Gd3 In11(101) surface [Immm]; ML-DFT-r2SCAN; tensile surface stress averaged over directions 1.13 N/m
MnAuGa [P4/nmm], (001) surface; ML-DFT-r2SCAN; tensile surface stress averaged over directions 1.10 N/m
B1 Ni3 Sn1(100) surface [Pm-3m]; ML-DFT-r2SCAN; tensile surface stress averaged over directions 2.46 N/m
Fe1 Pt1 Ti2(100) surface [P4/mmm]; ML-DFT-r2SCAN; tensile surface stress averaged over directions 1.89 N/m
FeTi2(PRh4)3 [Pnnm], (010) surface; ML-DFT-r2SCAN; tensile surface stress averaged over directions 1.82 N/m
LuRu2Si2 [I4/mmm], (001) surface; ML-DFT-r2SCAN; tensile surface stress averaged over directions 0.04 N/m
HfPtZn5 [P4/mmm], (101) surface; ML-DFT-r2SCAN; tensile surface stress averaged over directions 1.00 N/m
Au2 Mg8 Pt1(221) surface [C2/m]; ML-DFT-r2SCAN; tensile surface stress averaged over directions 0.87 N/m
Ac12GaTe10Rh [P21/m], (110) surface; ML-r2SCAN+rVV10; tensile surface stress averaged over directions 0.38 N/m
Au1 In1 K1(100) surface [Pnma]; ML-DFT-r2SCAN; tensile surface stress averaged over directions 0.47 N/m
As1 Au1 Bi1 Y5(001) surface [Pnma]; ML-r2SCAN+rVV10; tensile surface stress averaged over directions 0.66 N/m
Bi1 Ca4 O1(010) surface [Cmcm]; ML-r2SCAN+rVV10; tensile surface stress averaged over directions 0.64 N/m
olivine-type Mg2GeS4(001) surface; ML-DFT-r2SCAN; tensile surface stress averaged over directions 0.31 N/m
S2 Te1(01-11) surface [P-3m1]; ML-r2SCAN+rVV10; tensile surface stress averaged over directions 0.09 N/m
As2 Ir2 Ta1(112) surface [Pnnm]; ML-DFT-r2SCAN; tensile surface stress averaged over directions 2.24 N/m
Be1 Cr1 O7 P2(100) surface [P-1]; ML-r2SCAN+U; tensile surface stress averaged over directions 1.11 N/m